Throughout this document, values are a machine-learned model's estimates of what the named functional would produce, not calculations or measurements. Some random noise has been added.

According to ML-estimated HSE06, the pair dissociation energy (energy needed to split the neutral pair into isolated neutral defects) for the As-on-Ge substitution and one Au atom in an interstitial position in adjacent positions in the germanium lattice equals 0.61 eV.
Checked the ML-estimated r2SCAN+rVV10 relaxed work of separation (impurity left on the energetically preferred surface) for Ti-ended aluminium diboride-type TiB2(0001) covered first with O impurities at 7.0e14 cm⁻² and then with Cu(111) (remark: this method has passed no lab check, and failed one on pairs that react) and got about 1.5 J/m2.
Property: relaxed separation work; system: Mo(110) on ScPO4(100) (zircon structure) with 0.82 ML of B between them (remark: not checked against measurements); ML-estimated r2SCAN value: 0.3 J/m².
Q: What is the ML-estimated HSE06 defect binding energy (pair and separate parts all uncharged, positive means bound) for an extra O atom on the monolayer and an extra vanadium atom on the monolayer in adjacent positions in the monolayer MoTe2 lattice? A: 1.5 eV.
Modelling an interface between amorphous Mg0.8Al0.2O1.1 and Si(001) containing Bi at a site normally held by Si (remark: an idealized interface; a learned potential made the glass) with ML-estimated r2SCAN, one finds that the interfacial dopant segregation energy is -1.0 eV.
For a defect pair in Hf0.5Zr0.5O2 in hafnia's polar orthorhombic form, with Hf and Zr in alternate (001) planes with the C_Zr substitutional defect next to a single Zn atom replacing Zr, the defect binding energy (pair and separate parts all uncharged, positive means bound) at the ML-estimated HSE06 level of theory is 0.0 eV.
For the pair binding energy for Be on a host lattice site next to the Br-on-Ge substitution in Ge (Fd-3m) (remark: all defects neutral), the ML-estimated HSE06 value is 2.22 eV.
